Estimated by a model fitted to DFT

ML-r2SCAN meta-GGA run on SiC (space group F-43m), Mg migration by the interstitial mechanism, 3C, charge 0 finished: migration barrier = 2.04 eV